Approximate values from a learned model for materials that may not exist.

| Formula | Theory | Remark | Interlayer separation energy [J/m^2] |
|---|---|---|---|
| CoBiAs2Se6 bilayer (space group No. 148) | ML-r2SCAN+rVV10 | this method failed a lab check | 0.314 |
| BiAgP2S6 homobilayer | ML-r2SCAN+rVV10 | this method failed a lab check | 0.260 |